These calculated values have been blurred a little, so none is exact

Compound  System  Functional  Remark  Result
4H-SiC  nearest-neighbor pair of an extra, interstitial F atom and substitutional P on the Si sublattice  approximate HSE06  -  binding energy (positive if they attract) (P_Si(+1) + F_i(+1) → P_Si–F_i(+2)) -0.9 eV
α-quartz SiO2  nearest-neighbour configuration of P on the Si sublattice and Ga on the Si sublattice  approximate HSE06  the host may rearrange around Ga_Si–P_Si(-2)  energy lowering upon pairing, Ga_Si(-1) + P_Si(-1) → Ga_Si–P_Si(-2) 0.05 eV
monoclinic HfO2  1NN complex of Ca substituting for Hf with Sc substituting for Hf  approximate HSE06  the host may rearrange around Ca_Hf–Sc_Hf(0); the host may rearrange around Ca_Hf(0)  energy lowering upon pairing, Ca_Hf(0) + Sc_Hf(0) → Ca_Hf–Sc_Hf(0) 0.84 eV
beta-Ga2O3  Fe on Ga's site next to In on Ga's site  approximate HSE06  -  pair binding energy (Fe_Ga(+1) + In_Ga(0) → Fe_Ga–In_Ga(+1)) 0.3 eV